Formula  Method  Remark  Rigid work of separation [J/m2]
HfO₂ with a Ba₃Ir metal gate  ML-r2SCAN  a learned potential made the glass  2.22
SiO₂ with a crystalline CuRh metal gate  ML-r2SCAN  a learned potential made the glass  0.52
ZrO₂ with an Ir₃In metal gate  ML-r2SCAN  a learned potential made the glass  1.16
Al₂O₃ with a Rh₃Hf metal gate, with 4.5 O/nm² at the interface  ML-r2SCAN  a learned potential made the glass  3.01
Al₂O₃ with an AlLa metal gate  ML-r2SCAN  a learned potential made the glass  2.35
HfO₂ with an Au₃Hf metal gate, with 4.5 O/nm² at the interface  ML-r2SCAN  a learned potential made the glass  4.23
ZrO₂ with a Bi₃Ta metal gate  ML-r2SCAN  a learned potential made the glass  0.28
HfO₂ with a crystalline HfVN₂ metal gate  ML-r2SCAN  a learned potential made the glass  2.41
Ti3Pd on amorphous HfO2 with 2 O/nm² between them  ML-r2SCAN  a learned potential made the glass  3.86
HfO₂ with a Nb₃Y metal gate, with 7 O/nm² at the interface  ML-r2SCAN  a learned potential made the glass  3.32
Al₂O₃ with a LaBa metal gate, with 7 O/nm² at the interface  ML-r2SCAN  a learned potential made the glass  2.47
HfO₂ with a largely disordered NbPt metal gate, with 7 O/nm² at the interface  ML-r2SCAN  a learned potential made the glass  3.57
Al₂O₃ with an Al₃Pd metal gate  ML-r2SCAN  a learned potential made the glass  1.61
crystalline NiW on amorphous ZrO2 with 4.5 O/nm² between them  ML-r2SCAN  a learned potential made the glass  3.07
crystalline Al3Ag on amorphous SiO2  ML-r2SCAN  a learned potential made the glass  0.77
crystalline IrC on amorphous HfO2  ML-r2SCAN  a learned potential made the glass  1.90
Al₂O₃ with a Ga₃Sr metal gate  ML-r2SCAN  a learned potential made the glass  1.50
MgIr on amorphous HfO2  ML-r2SCAN  a learned potential made the glass  2.68
HfO₂ with a Zr₃Mg metal gate  ML-r2SCAN  a learned potential made the glass  2.73
ZrO₂ with a Fe metal gate  ML-r2SCAN  a learned potential made the glass  2.35
SiO₂ with a LuPb metal gate  ML-r2SCAN  a learned potential made the glass  0.94
ZrO₂ with an AuHf metal gate  ML-r2SCAN  a learned potential made the glass  3.51
SiO₂ with a PtV metal gate  ML-r2SCAN  a learned potential made the glass  1.11
crystalline Zr3TaN4 on amorphous Al2O3 with 2 O/nm² between them  ML-r2SCAN  a learned potential made the glass  3.24